Calculated results with some random noise added

- β-Ga2O3, substitutional Ge on the Ga sublattice next to Sn replacing a Ga atom: approximate HSE06 binding energy for E_F pinned at the host's own trapped hole's level -0.36 eV
- cubic Y2O3, Si atom occupying an Y site paired with a Zr_Y substitution: approximate HSE06 binding energy (attraction positive) for Si_Y(-1) + Zr_Y(+1) → Si_Y–Zr_Y(0) 0.56 eV
- wurtzite AlN, Ca on Al's site next to Mg on Al's site: approximate HSE06 binding energy of the neutral pair 0.58 eV
- zinc-blende GaAs, N_As-S_As complex: approximate HSE06 reaction energy gain for N_As(0) + S_As(+1) → N_As–S_As(+1) 0.22 eV